Values estimated by a neural network for known or invented materials

CoPTeSe3 (space group P-1) | ML-r2SCAN+rVV10 | K$_{0}$ 22.0 GPa
interface of InGaAs (In fraction 0.625) with AlAsSb (Sb fraction 0.5) on InP(001) | ML-HSE06 + SOC (remark: this method failed a lab check) | conduction band step from In$_{0.625}$Ga$_{0.375}$As to AlAs$_{0.5}$Sb$_{0.5}$ 0.96 eV